These calculated values have been blurred a little, so none is exact

- polar orthorhombic HfO2, substitutional Sc on the Hf sublattice paired with substitutional Ti on the Hf sublattice: approximate HSE06 position of the -2/-3 level above the VBM 4.92 eV